Values estimated by a neural network for known or invented materials (not calculations)

Q: What does ML-DFT-HSE06 give for Cs4CdCl6 (R-3c)?
A: The predicted VBM–CBM gap is 5.47 eV.

Q: What does ML-DFT-HSE06 give for K3Cd2InF8 (P-1, no. 2)?
A: The predicted VBM–CBM gap is 3.62 eV.

Q: What does ML-DFT-HSE06 give for Na3AgTe2 (R-3c, no. 167)?
A: The predicted VBM–CBM gap is 2.59 eV.

Task: estimate the ML-DFT-HSE06 result for NaInGe2P4 (I-4, no. 82).
Answer: predicted VBM–CBM gap 1.61 eV

Task: estimate the ML model of an optimally tuned hybrid with spin-orbit coupling result for Cu2CdSiPoS3 (Cm, no. 8).
Answer: predicted VBM–CBM gap 1.43 eV

Task: estimate the ML-DFT-HSE06 result for Hf14Ge2TeC (Fddd, no. 70).
Answer: predicted VBM–CBM gap 0.00 eV

Q: What does ML-DFT-HSE06 give for CsK2NaMg6Ti2O12 (C2/m, no. 12)?
A: The predicted VBM–CBM gap is 4.78 eV.

Q: What does ML-DFT-HSE06 give for Rh3In2Al (Cmmm, no. 65)?
A: The predicted VBM–CBM gap is 0.00 eV.

Task: estimate the ML-evGW0 result for Ba2ZrSe2O2 (I4/mmm, no. 139).
Answer: predicted VBM–CBM gap 2.98 eV

Task: estimate the ML-DFT-HSE06 result for Ca5As3H (P63/mcm, no. 193).
Answer: predicted VBM–CBM gap 1.11 eV

Q: What does ML-DFT-HSE06 give for La2FeAgOF9 (P-1, no. 2)?
A: The predicted VBM–CBM gap is 2.45 eV.

Q: What does ML-G0W0 with spin-orbit coupling give for LiCa2SbO (P4/mmm, no. 123)?
A: The predicted VBM–CBM gap is 1.23 eV.

Q: What does ML-DFT-HSE06 give for Ge3MoN6 (I213)?
A: The predicted VBM–CBM gap is 2.49 eV.

Task: estimate the ML-DFT-HSE06 result for Cs2ReH9 (P-62m, no. 189).
Answer: predicted VBM–CBM gap 6.14 eV

Q: What does ML-DFT-HSE06 give for C44H26 (P-1, no. 2)?
A: The predicted VBM–CBM gap is 1.69 eV.

Q: What does ML-DFT-HSE06 give for Ca2AgO3 (C2/c, no. 15)?
A: The predicted VBM–CBM gap is 1.23 eV.